Estimated by a model fitted to DFT

formula  symmetry  case  theory  remark  result
wurtzite GaN  -  Hf occupying one Ga site with Ge on the Ga sublattice as its nearest neighbour  ML-predicted HSE06  shallow levels aren't counted  transition level above valence band (+2/0) 3.19 eV
θ-Al2O3  -  Ca_Al-Cu_Al pair  surrogate HSE06  shallow levels aren't counted  depth of the -2/-3 level below the CBM 2.24 eV
4H-SiC  P63mc  C on the Si site next to Nb on the C site  estimated HSE06  shallow levels aren't counted  transition level above valence band (+1/0) 2.16 eV
polar orthorhombic HfO2  -  Fe interstitial next to Si occupying one Hf site  ML-HSE06  shallow levels aren't counted  thermodynamic +3/+2 level above the valence band 1.95 eV
Si  -  vanadium interstitial defect neighboring a copper interstitial defect  ML-hybrid DFT (HSE06)  -  binding energy (positive if they attract) (Fermi level at the valence band's top) -0.34 eV
α-quartz SiO2  -  Re at a site normally held by Si and substitutional Ca on the Si site on neighbouring sites  ML-estimated HSE06  -  binding energy associated with Ca_Si(-1) + Re_Si(+1) → Ca_Si–Re_Si(0) 2.63 eV